Approximate values: calculated results with some random noise added.

Next is the Hg0.5Zn0.0625Mg0.4375S0.4375Te0.5625/Zn0.5Cd0.5Se0.375Te0.625 heterojunction (substrate: GaSb(110)), where approximate HSE06 + spin-orbit coupling puts the valence band offset Ev(Hg0.5Zn0.0625Mg0.4375S0.4375Te0.5625) − Ev(Zn0.5Cd0.5Se0.375Te0.625) at about -0.13 eV.
Approximate dielectric-dependent hybrid + spin-orbit coupling puts the valence band offset Ev(BaTiO3) − Ev(Sr0.5Pb0.5Hf0.75Ti0.25O3) for BaTiO3/Sr0.5Pb0.5Hf0.75Ti0.25O3 on Sr0.5Pb0.5Hf0.75Ti0.25O3(001) at about -0.40 eV.
Approximate HSE06 + spin-orbit coupling valence band offset Ev(GaAs0.625P0.375) − Ev(GaP) for the GaAs1−xPx (x = 0.375)/GaP heterojunction (substrate: GaAs0.1875P0.8125(110)): about 0.5 eV.
With approximate HSE06 + spin-orbit coupling, the valence band offset Ev(In0.3125Al0.5625Ga0.125As) − Ev(In0.625Ga0.375As0.875P0.125) for In0.3125Al0.5625Ga0.125As/In0.625Ga0.375As0.875P0.125 on AlAs0.6875Sb0.3125(001) is -0.4 eV.
We report the approximate HSE06 + spin-orbit coupling valence band offset Ev(AlP0.75Sb0.25) − Ev(Ge) for AlP0.75Sb0.25/Ge on Ge(110) as -1.3 eV.
Q: What is the approximate dielectric-dependent hybrid + spin-orbit coupling valence band offset Ev(K0.5Na0.5Ta0.5Nb0.5O3) − Ev(AgTa0.5Nb0.5O3) for the K0.5Na0.5Ta0.5Nb0.5O3/AgTaxNb1−xO3 (x = 0.5) heterojunction (substrate: K0.5Na0.5Ta0.5Nb0.5O3(001))? A: -0.8 eV.
Approximate dielectric-dependent hybrid + spin-orbit coupling valence band offset Ev(β-Al1.25Ga0.75O3) − Ev(β-Al1.5Ga0.5O3) for the β-(AlxGa1−x)2O3 (x = 0.625)/β-(AlxGa1−x)2O3 (x = 0.75) heterojunction (substrate: β-Al1.25Ga0.75O3(010)) (remark: this method failed a lab check: barrier for holes): about 0.1 eV.
Turning to KNbO3/K0.5Na0.5NbO3 on KNbO3(001), the approximate dielectric-dependent hybrid + spin-orbit coupling valence band offset Ev(KNbO3) − Ev(K0.5Na0.5NbO3) amounts to about 0.1 eV.
As for the GaAs/AlxGa1−xAs (x = 0.6875) heterojunction (substrate: GaAs(110)), the valence band offset Ev(GaAs) − Ev(Al0.6875Ga0.3125As) with approximate HSE06 + spin-orbit coupling comes out at 0.46 eV.
